Neural-network predictions for materials that may not exist (not simulated directly).

Compound, Symmetry, Case, Functional, Remark, Result
CuP₁₀, "P-1, triclinic", Au_P center, ML-r2SCAN+rVV10 with HSE06 band edges, further charges may be stable, transition level ε(1−/0) measured from the VBM 0.88 eV
Rb2HgH4, P21/m, -, ML-r2SCAN, -, bulk modulus K 12.0 GPa
Fm-3m SrF2(110) on Cmc21 K2S3(100), -, -, ML-r2SCAN+rVV10 with HSE06 band edges, -, Ev(SrF₂) - Ev(K₂S₃) -4.34 eV
KAs3O5, C2/m, temperature: 300, ML-r2SCAN, -, mean κ_lat at room temperature with no phonon–isotope scattering (r2SCAN phonon BTE) 1.17 W m⁻¹ K⁻¹